All values below are estimates from a machine-learned model of what the named method would give, not calculations or measurements. Some random noise has been added.

The ML-estimated r²SCAN+rVV10 result for the relaxed work of separation (cost per unit area of detaching the film, with the impurity on the more favourable face) of an overlayer of RuAl(110) on bixbyite-structured In2O3(110) with an amount of fluorine equivalent to 0.67 ML at the buried interface (remark: this method failed a lab check: a work of adhesion's change between two substrates) is 1.6 J/m^2.
Our ML-estimated r2SCAN estimate of the work of separation (relaxed separated slabs minus the joined interface, per unit area, with the impurity on its preferred side) for the Mg(0001)/B-terminated MgB2(0001) stack with 8.8e14 atoms/cm² of manganese between the layers (remark: not checked against measurements) is about 3.0 J/m^2.
For reference, the ML-estimated HSE06 binding energy E$_{b}$ (> 0 is attractive) for neutral defects for substitutional Be complexed with a vanadium interstitial in germanium is 2.0 eV.
Within ML-estimated HSE06, the complex binding energy for neutral defects (> 0 is attractive) for strontium at the germanium position next to a niobium interstitial in zinc blende SiGe (F4̄3m, ordered arrangement of the alloy atoms) comes to about 2.28 eV.
Result for a single indium atom replacing Si at the interface of HfSn on Si(001) (remark: an idealized interface), ML-estimated r2SCAN level, interface segregation energy (lowest-energy interface site minus semiconductor bulk site): -1.74 eV.
The value we adopt for the ML-estimated HSE06 binding energy (neutral pair from neutral constituents, positive means attraction) of an Al-for-Cd substitution paired with a Zr interstitial defect in zinc-blende cadmium telluride is 0.34 eV.
Turning to an overlayer of Ca(001) on B-terminated ZrB2(0001) with carbon impurities at 2.9e14 cm⁻² at the buried interface (remark: not checked against measurements), the ML-estimated r2SCAN work of separation amounts to 2.7 J/m^2.
In the ML-estimated r2SCAN description of In(101)/HfSiO4(101) with nitrogen at a dose of 7.4e14 cm^-2 between film and substrate (remark: not checked against measurements), the impurity-modified work of separation is 0.9 J/m^2.
Evaluating the binding energy for neutral defects (energy released on pairing) for the zinc-vacancy pair ($\mathrm{Zn_{i}}$–$\mathrm{v_{Zr}}$) in baddeleyite (ZrO$_{2}$) with ML-estimated HSE06 gives 8.50 eV.
The attachment energy (one extra neutral interstitial joining a neutral cluster, positive if bound) for one platinum atom in an interstitial position held at the vacancy-dopant cluster Bi4V in diamond cubic Si (Fd-3m, no. 227), according to ML-estimated HSE06, is 0.8 eV.
The ML-estimated r2SCAN number for the bulk-to-interface transfer energy (dopant energy at the best interface site minus that in the semiconductor) of the fluorine interstitial at the interface that Ge(110) forms with HfAl3 (D023) (remark: an idealized interface) is about -1.3 eV.
This section concerns the (Ru_Hf–Sn_Hf) defect complex in hafnium oxide (Pca21), whose binding energy of the complex (positive = bound) for neutral pair from neutral constituents in ML-estimated HSE06 is 0.3 eV.
ML-estimated r2SCAN | the Co(0001)/YOF(0001) stack with aluminum at 1/4 monolayer coverage between the layers (remark: not checked against measurements) | relaxed interfacial work of separation | 0.84 J/m^2
